Learned estimates of DFT results for possibly hypothetical materials.

compound  space group  case  functional  remark  result
a-HfO₂ with a crystalline Ti₃VN₄ metal gate  -  -  ML-r2SCAN meta-GGA  a learned potential made the glass; this method failed a lab check  WF_eff 3.80 eV
NiF₂  P3₁21  (011̄1)-oriented surface  ML-r2SCAN+U  -  surface energy σ 0.73 J m-2
cubic MgSe₂(100)/hexagonal WSe₂(0001)  -  -  ML-r2SCAN+rVV10 with HSE06 band edges  -  ΔE_v (MgSe₂ relative to WSe₂) -0.76 eV
interface of AlAs₀.₆₂₅Sb₀.₃₇₅ with GaSb, coherently strained to (001)-oriented GaAs  -  -  ML-HSE06 + spin-orbit coupling  this method failed a lab check  ΔE_v (AlAs₀.₆₂₅Sb₀.₃₇₅ relative to GaSb) -1.04 eV
glassy Ge₂₁S₆Se₇₃  -  -  ML-r2SCAN meta-GGA  a learned potential made the glass  static relative permittivity ε_r 7.5
Zn₃WZr₄  P4/mmm  (102)-oriented surface  an ML model of the study of adsorption in HSE06+D4 (starting from r2SCAN's structures)  -  adsorption energy of hydrogen from HSE06 with the D4 dispersion correction -1.31 eV
AlSbO₄  I4₁md  (110)-oriented surface  ML-r2SCAN meta-GGA  -  surface energy σ 1.50 J m-2
Si₃Ni₈AsP₄  I4mm  -  ML-r2SCAN meta-GGA  -  bulk modulus K 164 GPa
AlGaAs₂(001) with a CaAg overlayer  -  -  ML-r2SCAN meta-GGA  -  energy per unit interface area -0.98 J m-2
Te₂ZnGeS₄  Pmn2₁  one tellurium and one zinc atom with their lattice sites swapped, charge: 0  ML-r2SCAN meta-GGA  -  formation energy of a pair of neighbouring anti-site defects 1.44 eV
R-3c LaAlO3(10-14) on I4/mmm SrO2(001)  -  -  ML-r2SCAN+rVV10 with HSE06 band edges  -  ΔE_v (LaAlO₃ relative to SrO₂) -0.66 eV
GeC  R3m  nitrogen incorporated on the germanium sublattice (N_Ge)  ML-r2SCAN with HSE06 band edges  further charges may be stable  (0/−1) charge transition level above the VBM 1.95 eV